Machine-learning estimates, not calculations

| crystal | theory | remark | ideal work of separation [J m⁻²] |
|---|---|---|---|
| NiAl(110) on PbF2(111) (fluorite structure) | ML-r²SCAN+rVV10 | this method failed a lab check: a work of adhesion's change between two substrates | 1.1 |
| Pnna SnWO4(010) on C2/c Ta2O5(100) | ML-r²SCAN+rVV10 | - | 0.6 |
| CoSn (10-10)/Ni3Se2 (10-11) | ML-r²SCAN+rVV10 | - | 1.8 |
| LiPd (10-11)/TaTe4 (100) | ML-r²SCAN+rVV10 | - | 1.5 |
| ScVO4 (101)/BaAu2O4 (112) | ML-r²SCAN+rVV10 | - | 1.4 |
| NiAl (110)/C49-type TiSi2 (010) interface | ML-r²SCAN+rVV10 | this method has passed no lab check, and failed one on pairs that react | 2.9 |
| CaMg2Sb2 (0001)/BaGeF6 (11-20) | ML-r²SCAN+rVV10 | - | 0.5 |
| P6422 TaSi2(0001) on R-3m RbSmSe2(0001) | ML-r²SCAN+rVV10 | this method failed a lab check: work of separation | 0.3 |
| P21/m ZrS3(001) on P42/nmc ZrO2(100) | ML-r²SCAN+rVV10 | - | 0.6 |
| I-4 Ti3Ge(101) on Pnnm Pd2B(101) | ML-r²SCAN+rVV10 | - | 3.6 |
| PtAs2 (110)/LiZnN (110) | ML-r²SCAN+rVV10 | - | 1.3 |
| TaB2 (10-11)/Tc (0001) | ML-r²SCAN+rVV10 | - | 4.1 |
| Si (110)/K2Pt (110) | ML-r²SCAN+rVV10 | - | 1.8 |
| P6422 TaSi2(10-11) on Fm-3m Ni(100) | ML-r²SCAN+rVV10 | - | 5 |
| Pm-3m PrCd(110) on Cmcm AgCuS(110) | ML-r²SCAN+rVV10 | this method failed a lab check: work of separation | 2.3 |
| V8N (100)/CuCl (110) | ML-r²SCAN+rVV10 | this method failed a lab check: work of separation | 2.6 |
| V2C (110)/TaB (010) | ML-r²SCAN+rVV10 | - | 5.3 |
| P63/mmc Ti(0001) on Fm-3m CdF2(111) | ML-r²SCAN+rVV10 | this method failed a lab check: work of separation | 3 |
| P6/mmm LaCu2(10-11) on Pnma SrRuO3(100) | ML-r²SCAN+rVV10 | - | 3.2 |
| Cd (0001)/Ti2N (111) interface | ML-r²SCAN+rVV10 | this method has passed no lab check, and failed one on pairs that react | 1.7 |
| Ti8C5 (01-12)/MgSe (100) | ML-r²SCAN+rVV10 | this method failed a lab check: work of separation | 1.1 |
| V2AlC (0001)/Al (111) | ML-r²SCAN+rVV10 | - | 5 |
| Pm-3n V3Si(100) on Fm-3m K2Se(111) | ML-r²SCAN+rVV10 | this method failed a lab check: work of separation | 0.9 |
| Hf (10-10)/Zr2Ni (110) | ML-r²SCAN+rVV10 | - | 3.6 |